formula  symmetry  method  result
NbCr5C6  C2/m  ML-DFT-r2SCAN  vl 9.05 km/s
HoAlB2O6  P-1  ML-DFT-r2SCAN  conduction-band density-of-states effective mass 2.35 m₀